{"compound": "TaCaGeC", "space_group": "P-6m2, #187", "method": "ML-DFT (r2SCAN)", "reflectivity (550 nm) [%]": 48.5}
{"compound": "GeRuIrPt", "space_group": "Pmmm, #47", "method": "ML-DFT (r2SCAN)", "reflectivity (550 nm) [%]": 60.1}
{"compound": "PtPd2Sc", "space_group": "P4/mmm, #123", "method": "ML-DFT (r2SCAN)", "reflectivity (550 nm) [%]": 60.3}
{"compound": "Pd3Pt2IrHf3", "space_group": "P-62m, #189", "method": "ML-DFT (r2SCAN)", "reflectivity (550 nm) [%]": 45.6}
{"compound": "Au3AgSc3Th2", "space_group": "Pnma, #62", "method": "ML-DFT (r2SCAN)", "reflectivity (550 nm) [%]": 57.1}
{"compound": "U6Ge5", "space_group": "Ibam, #72", "method": "ML-DFT (r2SCAN)", "reflectivity (550 nm) [%]": 50.0}
{"compound": "VGe3B2", "space_group": "C2/m, #12", "method": "ML-DFT (r2SCAN)", "reflectivity (550 nm) [%]": 50.5}
{"compound": "La2ScHfAs4", "space_group": "P2/m", "method": "ML-DFT (r2SCAN)", "reflectivity (550 nm) [%]": 38.7}